A fitted model's guesses for materials that may not exist (not simulated directly):

## B28H20F6FeN4 (P3)
ML-r2SCAN + SOC results
conduction band spin-splitting energy: 0.0 meV

## SrNbSe3F (Pnma)
ML-r²SCAN results
sub-gap reflectivity R: 0.216

## Si₃Sb₄As₄S₁₈ (No. 1)
ML-r2SCAN+rVV10 results
hole DOS mass mdh: 3.56 m_0

## KCaBeBr₅ (No. 15)
ML-r2SCAN+rVV10 results
CB1–CB2 separation: 0.42 eV